formula, functional, remark, conduction band lineup (second layer measured from the first layer) [eV]
In0.625Al0.375As/In0.375Ga0.625As0.8125Sb0.1875 on AlSb(001), ML-HSE06+SOC, this method failed a lab check, -0.34